Output of a DFT surrogate for real and hypothetical materials (not first-principles results).

Tl3Ni on a-ZrO2 by ML-r2SCAN (remark: a learned potential made the glass) → unrelaxed work of separation 0.3 J/m²
In1 Se1 [P63/mmc, No. 194], F_{Se} center, growth conditions giving the lowest defect formation energy by ML-r2SCAN+rVV10 with HSE06 band edges (remark: further charges may be stable) → formation energy with Fermi level in mid gap 1.1 eV
Hf2 N1 Sc1 [P41212, No. 92] by ML-r2SCAN → shear modulus 78 GPa
CaCuN2O7 [P21/c], neutral Ca vacancy, Ca-rich by ML-r2SCAN → defect formation energy 10.8 eV